Cl2 Cs1 K1 O6 U2 (Cmcm, orthorhombic)
functional: ML-HSE06
birefringence: 0.110

Nb1 Rb1 S2 (P6<sub>3</sub>/mmc, hexagonal)
functional: ML-HSE06
birefringence: 1.243